These calculated values have been blurred a little, so none is exact

| Compound | Case | Method | Remark | Complex binding energy for total charge -2 [eV] |
|---|---|---|---|---|
| polar orthorhombic HfO2 | one Mg atom in place of a host Hf atom in the first coordination shell of Sr occupying one Hf site | approximate HSE06 | the host may rearrange around Mg_Hf–Sr_Hf(-2) | 0.86 |